Estimated by a model fitted to DFT

## cubic ScPt₃(100) deposited on orthorhombic YSi(001)
ML-estimated r²SCAN+rVV10 results
interfacial work of separation: 3.64 J m⁻²

## D022 NbGa₃(001) deposited on orthorhombic SrZrO₃(010)
ML-estimated r²SCAN+rVV10 results
remark: this method failed a lab check: work of separation
interfacial work of separation: 1.28 J m⁻²

## hexagonal LiPd(0001) deposited on rhombohedral Y₂C(101̄4)
ML-estimated r²SCAN+rVV10 results
interfacial work of separation: 2.76 J m⁻²

## Pnnm CuSe2(001) on Fm-3m PbTe(110)
ML-estimated r²SCAN+rVV10 results
remark: this method failed a lab check: work of separation
interfacial work of separation: 0.5 J m⁻²

## hexagonal Co(101̄1) deposited on bcc Li(100)
ML-estimated r²SCAN+rVV10 results
interfacial work of separation: 2.32 J m⁻²

## I4/mcm Ta2B(001) on I4/mmm Sr2TiO4(001)
ML-estimated r²SCAN+rVV10 results
remark: this method failed a lab check: work of separation
interfacial work of separation: 1.51 J m⁻²

## β-Ta₂N(112̄1̄) deposited on fcc Rh(111)
ML-estimated r²SCAN+rVV10 results
interfacial work of separation: 5.13 J m⁻²

## P-3m1 Ti2O(10-10) on Fm-3m YN(100)
ML-estimated r²SCAN+rVV10 results
remark: this method failed a lab check: work of separation
interfacial work of separation: 2.04 J m⁻²

## tetragonal Nb₄O₅(201) deposited on cubic Yb(111)
ML-estimated r²SCAN+rVV10 results
interfacial work of separation: 1.88 J m⁻²

## rhombohedral Ti₅Al₂C₃(0001) deposited on fluorite-type HgF₂(111)
ML-estimated r²SCAN+rVV10 results
remark: this method failed a lab check: work of separation
interfacial work of separation: 5.89 J m⁻²

## P-6m2 MoP(10-11) on I41/amd ZrSiO4(100)
ML-estimated r²SCAN+rVV10 results
remark: this method failed a lab check: work of separation
interfacial work of separation: 1.06 J m⁻²

## orthorhombic Zn₂SnO₄(001) [spinel (100)] deposited on tetragonal MgH₂(110)
ML-estimated r²SCAN+rVV10 results
interfacial work of separation: 1.51 J m⁻²

## Ga(010) in contact with PdCoO₂(011̄2)
ML-estimated r²SCAN+rVV10 results
remark: this method has passed no lab check, and failed one on pairs that react
interfacial work of separation: 2.19 J m⁻²

## tetragonal Nb₄O₅(100) deposited on C15 HfMo₂(110)
ML-estimated r²SCAN+rVV10 results
interfacial work of separation: 3.87 J m⁻²

## hexagonal PtSb(101̄0) deposited on cubic La(111)
ML-estimated r²SCAN+rVV10 results
interfacial work of separation: 2.55 J m⁻²

## hexagonal Tc(101̄0) deposited on rhombohedral Bi(011̄2)
ML-estimated r²SCAN+rVV10 results
interfacial work of separation: 2.39 J m⁻²